Surrogate-model predictions

| formula | theory | remark | work of separation [J/m²] |
|---|---|---|---|
| rhombohedral B<sub>13</sub>C<sub>2</sub>(01-12) deposited on face-centered cubic Pd(111) | surrogate r2SCAN+rVV10 | - | 4.24 |
| hexagonal Ti<sub>2</sub>InN(0001) deposited on monoclinic NdS<sub>2</sub>(100) | surrogate r2SCAN+rVV10 | this method failed a lab check: work of separation | 2.61 |
| cubic Mo<sub>3</sub>Si(100) deposited on tetragonal Fe<sub>2</sub>B(001) | surrogate r2SCAN+rVV10 | - | 4.8 |
| Fddd TiGe2(010) on P6/mmm TiB2(0001) | surrogate r2SCAN+rVV10 | - | 4.46 |
| Pmn21 Ag3PSe4(010) on I4122 CdAs2(100) | surrogate r2SCAN+rVV10 | - | 0.56 |
| tetragonal Fe<sub>2</sub>B(001) deposited on trigonal Ti<sub>2</sub>O(0001) | surrogate r2SCAN+rVV10 | - | 5.77 |
| Sb(0001) on Sc-ended ScB2(0001) (aluminium diboride structure) | surrogate r2SCAN+rVV10 | this method has passed no lab check, and failed one on pairs that react | 1.6 |
| rhombohedral Y<sub>2</sub>C(0001) deposited on hexagonal VP(10-10) | surrogate r2SCAN+rVV10 | - | 2.73 |